Estimated by a model fitted to DFT

Nb (110)–Ni2B (101) interface / estimated r2SCAN+rVV10 (remark: this method has passed no lab check, and failed one on pairs that react) / interfacial work of separation 4.6 J m-2
cubic ZrO2 (111) with a 6H SiC (0001)B overlayer / estimated r2SCAN+rVV10 / interfacial work of separation 2.5 J m-2
cubic BP (100) with a TaN (10-10) [P-6m2] overlayer / estimated r2SCAN+rVV10 (remark: this method failed a lab check: work of separation) / interfacial work of separation 1.9 J m-2
hexagonal Ho (0001) with a cubic Ni3Ge (111) overlayer / estimated r2SCAN+rVV10 / interfacial work of separation 3.5 J m-2
cubic LaB6 (111) with a hexagonal Nb4AlC3 (0001) overlayer / estimated r2SCAN+rVV10 / interfacial work of separation 3 J m-2
Au (001)–BeO (11−20) interface / estimated r2SCAN+rVV10 (remark: this method failed a lab check: a work of adhesion's change between two substrates) / interfacial work of separation 0.6 J m-2
Cmce Ga(111) on Pm-3m RuAl(110) / estimated r2SCAN+rVV10 / interfacial work of separation 3.5 J m-2
Pt (111)–W2C (101) interface / estimated r2SCAN+rVV10 (remark: this method has passed no lab check, and failed one on pairs that react) / interfacial work of separation 4.5 J m-2
Pnma ZrGe(010) on Pnma MoGe2(101) / estimated r2SCAN+rVV10 / interfacial work of separation 2.9 J m-2
P-6m2 WN(0001) on Fm-3m ZrO2(110) / estimated r2SCAN+rVV10 (remark: this method failed a lab check: work of separation) / interfacial work of separation 2.4 J m-2
cubic MgPd (110) with a rutile RuO2 (100) overlayer / estimated r2SCAN+rVV10 / interfacial work of separation 3 J m-2
Fm-3m CrN(100) on Fm-3m CaS(100) / estimated r2SCAN+rVV10 / interfacial work of separation 0.7 J m-2
hexagonal YCu5 (10-10) with a hexagonal Co (10-10) overlayer / estimated r2SCAN+rVV10 / interfacial work of separation 3.6 J m-2
tetragonal TiAl3 (001) with a tetragonal NbP (001) overlayer / estimated r2SCAN+rVV10 / interfacial work of separation 4 J m-2
Pm-3m BaNbO3(100) on F-43m TiPtGe(110) / estimated r2SCAN+rVV10 (remark: this method failed a lab check: work of separation) / interfacial work of separation 2.1 J m-2
Ag (001)–N-ended Ta2N (0001) interface / estimated r2SCAN+rVV10 (remark: this method has passed no lab check, and failed one on pairs that react) / interfacial work of separation 1.4 J m-2